Predictions of a model fitted to DFT for real and hypothetical materials (not calculations).

formula; symmetry; theory; ion-clamped dielectric constant
Ag6NaPo2F15; Fdd2; ML-HSE; 2.8
Hf2Al2TeS4O4; P21/c; ML-r2SCAN and r2SCAN+rVV10; 6.1
Ba7HfAl6O18; R-3; ML-r²SCAN; 3.3
BeCdSe2; Pna2_1; ML-r²SCAN; 6.1
Li4Sr3W2N6; C2/m; ML-r²SCAN; 6.3
LaGdDyLuO6; Pc; ML-HSEsol; 4.0
NbTaF10; P-1; ML-r2SCAN and r2SCAN+rVV10; 2.3
Zr2Y3RbO9; P2_1/m; ML-r²SCAN; 3.9